CoB2O4 in P42/m | ML-r2SCAN+U | splitting between the lowest CB and the next like-spin CB 0.00 eV
CaMn3V4Cd2As8O36 in P1 | ML-r2SCAN+U | splitting between the lowest CB and the next like-spin CB 0.09 eV
Ca4NbVBi2O12 in P-1, triclinic | ML-r2SCAN+U | splitting between the lowest CB and the next like-spin CB 0.07 eV
V2OI3 in P21/m | ML-r2SCAN+U+rVV10 | splitting between the lowest CB and the next like-spin CB 0.03 eV
AgRbFe2Cl8 in C2/m, monoclinic | ML-r2SCAN+U+rVV10 | splitting between the lowest CB and the next like-spin CB 0.02 eV
KRu(NH3)6(ClO4)2Cl2 in R-3 | ML-r2SCAN+rVV10 | splitting between the lowest CB and the next like-spin CB 2.24 eV
Cs7Fe8PoBr6F28 in P-1, triclinic | ML-r2SCAN+U+rVV10 | splitting between the lowest CB and the next like-spin CB 0.04 eV
CoBi(PO4)2 in P2_1/m, monoclinic | ML-r2SCAN+U | splitting between the lowest CB and the next like-spin CB 0.02 eV
HoCrBi2Te6 in P2_1/m, monoclinic | ML-r2SCAN+rVV10 | splitting between the lowest CB and the next like-spin CB 0.03 eV
Na2ScCeO4 in P2/m, monoclinic | ML-r2SCAN+rVV10 | splitting between the lowest CB and the next like-spin CB 0.18 eV
CuZnF3 in Pm-3n, cubic | ML-r2SCAN+U+rVV10 | splitting between the lowest CB and the next like-spin CB 2.20 eV
K4CrPaO6 in P1 | ML-r2SCAN+U | splitting between the lowest CB and the next like-spin CB 0.05 eV